## CsBaCuBr₄ [P2₁/m]
ML-r²SCAN+rVV10 results
estimated band gap Eg: 2.88 eV

## MnSO4·H2O [C2/c], at 300 K
ML-r²SCAN+U results
kL (no isotope scattering): 1.84 W/(m·K)

## amorphous Hf76Fe24 oxide
ML-r²SCAN results
remark: a learned potential made the glass
static relative permittivity: 18.8

## Al2TiN3 [P-3m1]
ML-r²SCAN results
estimated band gap Eg: 0.00 eV